Machine-learning estimates, not calculations

Os(0001) with a WTe2(001) overlayer
functional: ML-predicted r2SCAN+rVV10
work of separation: 1.57 J m-2

Pm-3m SmRh(111) on R-3c Ga2O3(0001)
functional: ML-predicted r2SCAN+rVV10
remark: this method failed a lab check: work of separation
work of separation: 3.29 J m-2

NaCl(100) with a NaInS2(10-14) overlayer
functional: ML-predicted r2SCAN+rVV10
work of separation: 0.61 J m-2

YPtSb(110) with an YIr2(110) overlayer
functional: ML-predicted r2SCAN+rVV10
remark: this method failed a lab check: work of separation
work of separation: 2.86 J m-2